Estimates for ideal, clean interfaces

* cubic Cu3Au(111)/hexagonal chromium aluminum carbide (0001) interface: surrogate r2SCAN+rVV10 work of separation 3.85 J/m2
* hexagonal tantalum diboride (10-12)/hexagonal zirconium(10-10) interface: surrogate r2SCAN+rVV10 work of separation 4.48 J/m2
* silicon carbide (110) (F-43m)/half-Heusler ZrCoBi(110) interface: surrogate r2SCAN+rVV10 work of separation 3.08 J/m2
* trigonal selenium(10-10)/corundum-type chromia(0001) interface: surrogate r2SCAN+rVV10 work of separation 0.6 J/m2